Estimated by a model fitted to DFT

surrogate r²SCAN+rVV10 run on YbIn(111)/ZrCl2(0001) (remark: this method failed a lab check: work of separation) finished: interfacial work of separation = 0.4 J/m²
surrogate r²SCAN+rVV10 run on Ni3B(001)/MgCN2(01-12) (remark: this method failed a lab check: work of separation) finished: interfacial work of separation = 1.4 J/m²
surrogate r²SCAN+rVV10 run on LaSb(100)/Sr2Sn(100) (remark: this method failed a lab check: work of separation) finished: interfacial work of separation = 0.7 J/m²
surrogate r²SCAN+rVV10 run on RhTe(10-10)/Au2O3(110) (remark: this method failed a lab check: work of separation) finished: interfacial work of separation = 2.2 J/m²
surrogate r²SCAN+rVV10 run on ScAl3(100)/ZrS(001) finished: interfacial work of separation = 1 J/m²
surrogate r²SCAN+rVV10 run on film of Ce(001) on rock salt-type SrO(001) (remark: this method failed a lab check: a work of adhesion's change between two substrates) finished: interfacial work of separation = 1.1 J/m²
surrogate r²SCAN+rVV10 run on Hf3Si2(110)/rhombohedral InSe(0001) (remark: this method failed a lab check: work of separation) finished: interfacial work of separation = 2.7 J/m²
surrogate r²SCAN+rVV10 run on ZrRu(100)/AlGaAs2(100) [zincblende (110)] (remark: this method failed a lab check: work of separation) finished: interfacial work of separation = 3.2 J/m²
surrogate r²SCAN+rVV10 run on GaGeTe(0001)/SiO2(001) [I-42d] finished: interfacial work of separation = 0.3 J/m²
surrogate r²SCAN+rVV10 run on ZrSi2(010)/RbO(011) (remark: this method failed a lab check: work of separation) finished: interfacial work of separation = 0.5 J/m²
surrogate r²SCAN+rVV10 run on LaRh(001)/Ga(001) finished: interfacial work of separation = 2.4 J/m²
surrogate r²SCAN+rVV10 run on Hf5Al3N(10-10)/Ni3Se2(10-11) finished: interfacial work of separation = 2.3 J/m²